GaCu₁₉Au₃Se₇ (space group Pnma, No. 62) by ML-r2SCAN => average linear thermal expansivity at T = 300 K 18 ppm/K
Mo3Ge on Si(001) by ML-r2SCAN with HSE06 band edges (remark: this method failed a lab check) => n-type Schottky barrier 0.5 eV
molybdenum containing dissolved bromine at 450 kelvin by ML-r2SCAN => grain-boundary segregation free energy ΔG_seg -1.8 eV
amorphous Sr₀.₅₁Si₀.₄₆Sc₀.₀₃O₁.₃₃N₀.₁ by an ML model of a learned potential => mass per unit volume 3.7 g/cm^3
K2NiF4-type Ba₂ZrS₄(110)/cubic SrTiO₃(100) stack by ML-r2SCAN+rVV10 (remark: this method failed a lab check) => ideal work of separation (W_sep) 0.9 J/m^2
monolayer PtTe2 on ZrTe2 by ML-r2SCAN+rVV10 with HSE06 band edges (remark: this method failed a lab check) => n-type Schottky barrier 0.9 eV
O-terminated diamond(001) contacted by YH₂ by ML-r2SCAN => interface energy E_int -5.8 J/m^2
Ta4Al6Cr3Ir5Rh18 (space group P4/mmm) by ML-r2SCAN => bulk modulus B_0 252 GPa
SnO2 (space group P42/mnm), (110) surface by ML-RPBE => adsorption energy of atomic hydrogen at the GGA-RPBE level -0.8 eV
LiMo2N3 (space group P6322) by ML-r2SCAN => total (electronic + ionic) dielectric constant 21
sodium bismuth sulfide (space group Fd3̄m, No. 227) by ML-r2SCAN => total (electronic + ionic) dielectric constant 62
Li₁₃Bi₅ (space group P3̄m1, No. 164) by ML-r2SCAN => bulk modulus B_0 28 GPa
amorphous SiO₂–B₂O₃–Y₂O₃ (92.5 mol% SiO₂, 4.3 mol% B₂O₃, 3.2 mol% Y₂O₃) by ML-r2SCAN+rVV10 (remark: a learned potential made the glass) => energy of formation ΔE_f -3.0 eV/atom
cubic Fe(110)/tetragonal Ba₂CaWO₆(112) by ML-r2SCAN+rVV10 with HSE06 band edges (remark: this method failed a lab check) => n-type Schottky barrier 0.5 eV
indium fluoride (space group Pm3̄m, No. 221) by ML-r2SCAN => estimated band gap E_g 4.9 eV
GdPd₂Ga(212) slab (space group Pnma, No. 62) by ML-PBEsol => γ_surf 1.4 J/m^2
amorphous Si42La36Al22 oxide by ML-r2SCAN (remark: a learned potential made the glass) => per-atom formation energy -3.3 eV/atom
HfGeTe₄ (2L) by ML-r2SCAN+rVV10 (remark: this method failed a lab check) => work of adhesion (W_ad) 0.35 J/m^2
AlAs0.8125Sb0.1875/Al0.25Ga0.75As0.75Sb0.25 on InP(001) by ML-HSE06 + spin-orbit coupling (remark: this method failed a lab check) => conduction band lineup (Al₀.₂₅Ga₀.₇₅As₀.₇₅Sb₀.₂₅ measured from AlAs₀.₈₁₂₅Sb₀.₁₈₇₅) -0.1 eV
Nd4ZnBiON (space group Pmn21), (010) surface by ML-r2SCAN => ΔE_CO* (r2SCAN) -1.6 eV
Nb₉Te₂S₃(101̄) slab (space group P2₁/m, No. 11) by ML-RPBE => adsorption energy of atomic nitrogen at the GGA-RPBE level -0.7 eV
Mg₄P₆N₁₂O (space group I4̄3m, No. 217), O vacancy by ML-r2SCAN with HSE06 band edges (remark: further charges may be stable) => ε(−/0) − E_v 5.1 eV
platinum containing dissolved bromine at 450 kelvin by ML-r2SCAN => grain-boundary segregation free energy ΔG_seg -1.1 eV
Cs₃Sr₂NpTe₆ (space group C2/m, No. 12) by ML-r2SCAN+rVV10 => average electron effective mass 2.7 m0